Task: estimate the ML-DFT-r2SCAN result for a neutral Ti vacancy in Ti7VN8 (Fm-3m) (Ti-rich).
Answer: E_form 3.0 eV

Q: What does ML-r2SCAN+rVV10 give for a neutral selenium vacancy (V_Se) in rhombohedral Al3 Rb1 S3 Se2 Si3 (R-3m) (Se-rich limit)?
A: The E_form is 3.7 eV.

Task: estimate the ML-DFT-r2SCAN result for a neutral tin vacancy (V_Sn) in tetragonal Ir1 La1 Sn3 (I4mm) (Sn-rich limit).
Answer: E_form 1.2 eV

Task: estimate the ML-DFT-r2SCAN result for a neutral iron vacancy (V_Fe) in orthorhombic B4 Fe3 (Immm) (Fe-rich limit).
Answer: E_form 1.4 eV

Q: What does ML-DFT-r2SCAN give for a neutral carbon vacancy (V_C) in orthorhombic dicobalt carbide (Co2C) (Pbcn) (C-rich limit)?
A: The E_form is 0.1 eV.

Task: estimate the ML-DFT-r2SCAN result for a neutral nickel vacancy (V_Ni) in orthorhombic C1 Ni2 (Pnnm) (Ni-rich limit).
Answer: E_form 1.4 eV

Q: What does ML-DFT-r2SCAN give for a neutral cobalt vacancy (V_Co) in cubic Co3 Ga4 Sc9 (Pm-3m) (Co-rich limit)?
A: The E_form is 0.8 eV.

Task: estimate the ML-DFT-r2SCAN result for a neutral nickel vacancy (V_Ni) in cubic Ca1 Ni2 (Fd-3m) (Ni-rich limit).
Answer: E_form 1.0 eV